Q: What does ML-r²SCAN give for a neutral O vacancy (V_O) in rosiaite (lead metaantimonate) (O-rich)?
A: The E_f is 3.82 eV.